ML estimates for possibly hypothetical materials (not calculations).

ML-HSE06 predicts that H3OBF4 (space group P-1) has an estimated band gap Eg of 10.19 eV.

ML-HSE06 gives V5Na2O10 (space group P-1) an estimated band gap Eg of 1.42 eV.

ML-HSE06 predicts that Mg8Te5As (space group I-4) has an estimated band gap Eg of 0.00 eV.

ML-HSE06 gives SmK2H6 (space group Immm) (remark: 4f levels left out) an estimated band gap Eg of 0.00 eV.

ML-HSE06 gives CuY2Rb4KTe3Se9 (space group P-1) an estimated band gap Eg of 1.41 eV.

ML-HSE06 gives CrNa4Si5N10 (space group Cm) an estimated band gap Eg of 2.27 eV.

ML-HSE06 predicts that Zn3PN (space group R-3c) has an estimated band gap Eg of 0.93 eV.

ML-HSE06+D3 predicts that Ca3Eu2O5HF (space group R-3m) has an estimated band gap Eg of 2.44 eV.

ML-HSE06 predicts that BeTiB6N6F6 (space group P-3) has an estimated band gap Eg of 2.42 eV.

ML-HSE06 predicts that La2Cd2AsNO2 (space group P4mm) has an estimated band gap Eg of 1.63 eV.

ML-HSE06 predicts that Sc2BiTl3Te6 (space group C2/m) has an estimated band gap Eg of 0.61 eV.

ML-HSE06 gives Ba2Yb(BO3)2Br (space group P21/m) an estimated band gap Eg of 4.20 eV.

ML-HSE06 gives ordered Hg0.2Zn0.8Se (space group P4/nbm) an estimated band gap Eg of 1.58 eV.

ML-HSE06 gives AlSi6 (space group Cmmm) an estimated band gap Eg of 0.00 eV.

ML-HSE06 predicts that ordered Ba0.5Ca0.5S2 (space group Pm) has an estimated band gap Eg of 2.28 eV.

ML-G0W0 with spin-orbit coupling predicts that La3AsP2 (space group Cc) has an estimated band gap Eg of 0.57 eV.